the GaAsP (56.25% P)/AlGaAs (6.25% Al) heterojunction grown on GaAs(001) was studied in ML-HSE06+SOC (remark: this method failed a lab check), where its conduction band discontinuity ΔEc (positive if higher in the second layer) equals -0.23 eV.

Interstitial Cu diffusion in Cu2PbSiSe2S2 in C2 (ion charge: 1, path: the easiest) was studied in ML-HSE06 on a learned potential's paths, where its diffusion barrier equals 0.20 eV.

Y3Al6Cr9Fe2Ge16 in P-3m1 was studied in ML-r²SCAN, quasi-harmonic to first order, where its r2SCAN-calculated average linear thermal expansivity at T = 300 K equals 12.3 ×10⁻⁶ K⁻¹.

ruthenium in cobalt at 700 K was studied in ML-DFT-r2SCAN, where its segregation free energy at grain boundaries (ΔF_seg) equals -0.23 eV.